Ga(010) on top of Al2O3(100) (β-gallia structure) / ML-r2SCAN+rVV10 with HSE06 band edges / electron barrier 3.32 eV
Ca(001) on Sc2O3(110) (bixbyite structure) / ML-r2SCAN+rVV10 with HSE06 band edges / electron barrier 1.00 eV
Pt3Sn(111) on Ta2O5(111) (B-type pentoxide structure) / ML-r2SCAN+rVV10 with HSE06 band edges / electron barrier 1.54 eV
Ta(110) on top of Ga2O3(100) (β-gallia structure) / ML-r2SCAN+rVV10 with HSE06 band edges / electron barrier 0.18 eV
Bi(0001) on top of LaAlO3(10−10) (rhombohedral perovskite structure) / ML-r2SCAN+rVV10 with HSE06 band edges / electron barrier 2.05 eV
K(110) on top of Ca-terminated CaSnO3(010) (orthorhombic perovskite structure) / ML-r2SCAN+rVV10 with HSE06 band edges / electron barrier 0.13 eV
Ni(001) on Mg-ended KMgF3(001) (cubic perovskite structure) / ML-r2SCAN+rVV10 with HSE06 band edges / electron barrier 4.47 eV
Rh(001) on top of Ta3N5(110) (pseudobrookite structure) / ML-r2SCAN+rVV10 with HSE06 band edges / electron barrier 0.76 eV
Bi(0001) on NaF(110) (rock salt structure) / ML-r2SCAN+rVV10 with HSE06 band edges / electron barrier 4.17 eV
Ca(111) on top of CdF2(110) (fluorite structure) / ML-r2SCAN+rVV10 with HSE06 band edges / electron barrier -0.12 eV
Zr(0001) on BiOCl(001) (matlockite structure) / ML-r2SCAN+rVV10 with HSE06 band edges / electron barrier 0.30 eV
Al(111) on B2O3(01−11) (trigonal boria structure) / ML-r2SCAN+rVV10 with HSE06 band edges / electron barrier 2.75 eV
Sn(100) on top of Sn-terminated CaSnO3(010) (orthorhombic perovskite structure) / ML-r2SCAN+rVV10 with HSE06 band edges / electron barrier 1.14 eV
Rh(111) on top of MgAl2O4(001) (spinel structure) / ML-r2SCAN+rVV10 with HSE06 band edges / electron barrier 3.63 eV
NiAl(110) on top of LiTaO3(11−20) (lithium niobate structure) / ML-r2SCAN+rVV10 with HSE06 band edges / electron barrier 1.14 eV
Ir(111) on MgTiO3(0001) (ilmenite structure) / ML-r2SCAN+rVV10 with HSE06 band edges / electron barrier 3.01 eV
Pt(001) on top of SrF2(111) (fluorite structure) / ML-r2SCAN+rVV10 with HSE06 band edges / electron barrier 4.63 eV
Rh(001) on ZnGa2O4(001) (spinel structure) / ML-r2SCAN+rVV10 with HSE06 band edges / electron barrier 1.39 eV
CuZn(110) on Al2SiO5(101) (andalusite structure) / ML-r2SCAN+rVV10 with HSE06 band edges / electron barrier 2.83 eV
Rh(111) on top of Cu2O(111) (cuprite structure) / ML-r2SCAN+rVV10 with HSE06 band edges / electron barrier 1.09 eV
Os(0001) on LiCl(001) (rock salt structure) / ML-r2SCAN+rVV10 with HSE06 band edges / electron barrier 4.29 eV
CoAl(110) on top of NaTaO3(120) (orthorhombic perovskite structure) / ML-r2SCAN+rVV10 with HSE06 band edges / electron barrier 0.17 eV
Os(0001) on top of SiO2(0001) (quartz structure) / ML-r2SCAN+rVV10 with HSE06 band edges / electron barrier 3.21 eV
Pb(111) on top of Li2O(111) (antifluorite structure) / ML-r2SCAN+rVV10 with HSE06 band edges / electron barrier 4.98 eV
In(101) on top of Al2O3(11−20) (corundum structure) / ML-r2SCAN+rVV10 with HSE06 band edges / electron barrier 2.76 eV
Ta(110) on Si-ended La2SiO5(010) (X1 oxyorthosilicate structure) / ML-r2SCAN+rVV10 with HSE06 band edges / electron barrier 1.71 eV
Au(111) on top of ZnWO4(010) (wolframite structure) / ML-r2SCAN+rVV10 with HSE06 band edges / electron barrier 1.33 eV
K(110) on top of SnO2-terminated BaSnO3(001) (cubic perovskite structure) / ML-r2SCAN+rVV10 with HSE06 band edges / electron barrier -0.74 eV
Nb(110) on AlPO4(10−12) (berlinite structure) / ML-r2SCAN+rVV10 with HSE06 band edges / electron barrier 2.69 eV
Re(0001) on SiC(10−10) (4H structure) / ML-r2SCAN+rVV10 with HSE06 band edges / electron barrier 1.63 eV
Cu3Au(111) on top of AlF3(01−12) (rhombohedral trifluoride structure) / ML-r2SCAN+rVV10 with HSE06 band edges / electron barrier 2.10 eV
Al(111) on top of MgWO4(010) (wolframite structure) / ML-r2SCAN+rVV10 with HSE06 band edges / electron barrier 0.39 eV